Estimates from a network trained on simulations for known or invented materials (not first-principles results).

Calculations on a (1 1 4)-oriented surface of HgZn2SnP2Se2 (P-4m2) with ML-r²SCAN+rVV10 yield a valence band maximum below the vacuum level of 5.59 eV.

Calculations on a (0 0 1)-oriented surface of thenardite-type Cd2SiO4 with ML-r2SCAN meta-GGA yield a valence band maximum below the vacuum level of 6.85 eV.

Calculations on a (01-12)-oriented surface of K3Li3P2 (R-3m) with ML-r2SCAN meta-GGA yield a valence band maximum below the vacuum level of 2.15 eV.

Calculations on the (101) surface of Cu2Co3O5 (C2/m) with ML-r²SCAN+U yield a valence band maximum below the vacuum level of 4.97 eV.

Calculations on a (0001)-oriented surface of In2Sb4Se9 (P-3c1) with ML-r²SCAN+rVV10 yield a valence band maximum below the vacuum level of 4.89 eV.

Calculations on a (1 0 0)-oriented surface of Pd2(NH2)F3 (C2) with ML-r2SCAN meta-GGA yield a valence band maximum below the vacuum level of 5.80 eV.

Calculations on a (2 1 0)-oriented surface of InAsSe3 (Pnma) with ML-r²SCAN+rVV10 yield a valence band maximum below the vacuum level of 5.58 eV.

Calculations on the (131) surface of C8H24AuIP2 (Cmcm) with ML-r²SCAN+rVV10 yield a valence band maximum below the vacuum level of 5.14 eV.

Calculations on a (1 0 0)-oriented surface of RuBe2S4 (P-1) with ML-r²SCAN+rVV10 yield a valence band maximum below the vacuum level of 5.82 eV.

With ML-r²SCAN+rVV10, we obtain for a (11-20)-oriented surface of KNbTe2 (P63/mmc) a valence band maximum below the vacuum level of 3.56 eV.

With ML-r2SCAN meta-GGA, we obtain for the (210) surface of BaDy2O4 (Pnma) (remark: 4f levels left out) a valence band maximum below the vacuum level of 4.62 eV.

With ML-r2SCAN meta-GGA, we obtain for a (1 1 0)-oriented surface of Rb2Zr4Si2Sb2O17 (Pmc21) a valence band maximum below the vacuum level of 5.09 eV.

With ML-r²SCAN+rVV10, we obtain for a (10-10)-oriented surface of SrHfCl6 (R-3) a valence band maximum below the vacuum level of 8.19 eV.

Calculations on a (1 0 1)-oriented surface of Mg3Hg2S5 (C2) with ML-r²SCAN+rVV10 yield a valence band maximum below the vacuum level of 6.36 eV.

Calculations on the (01-12) surface of Fe2O3 (R-3c) with ML-r2SCAN meta-GGA yield a valence band maximum below the vacuum level of 5.79 eV.

Calculations on the (22-1) surface of Rb4Re2O9 (C2/c) with ML-r2SCAN meta-GGA yield a valence band maximum below the vacuum level of 5.24 eV.